Rough figures, taken from calculations and perturbed at random

Calculations on a complex of Lu replacing a Hf atom and Sr substituting for Hf in monoclinic HfO2 [P21/c] with approximate HSE06 (remark: the host may rearrange around Lu_Hf–Sr_Hf(-1)) yield a ε(-1/-3) referenced to the valence band edge of 1.78 eV.